Neural-network predictions for materials that may not exist (not first-principles results)

face-centered cubic elemental ruthenium, dilute solid solution of magnesium
functional: ML-r²SCAN
dissolution energy from the elemental solute: 0.51 eV

LiCoPaO4 [Imma]
functional: ML-r2SCAN+U
CBM effective mass: 12.3 m_e

Ba4SrS5 [I4/m], fluorine on the sulfur site, under the most favorable growth conditions for the defect
functional: ML-r2SCAN with HSE06 band edges
remark: further charges may be stable
midgap formation energy: -0.72 eV

Ba2Mg(ScO3)2 [R-3m], oxygen monovacancy, under the most favorable growth conditions for the defect
functional: ML-r2SCAN with HSE06 band edges
remark: further charges may be stable
midgap formation energy: -0.83 eV

Fr4Rb2V3Cl18 [I4/mmm], (103) surface
functional: ML-r2SCAN+U+rVV10
E_surf: 0.20 J m-2

a-B74H26 (density 2.478 g/cm³)
functional: ML-r2SCAN+rVV10
remark: a learned potential made the glass
E_form: 0.22 eV atom⁻¹

metallic silver (Ag) [Fm-3m], dilute solid solution of chromium
functional: ML-r²SCAN
dissolution energy from the elemental solute: 0.70 eV

Ta2Se on diamond(111)
functional: ML-r²SCAN
interfacial energy: 3.06 J m-2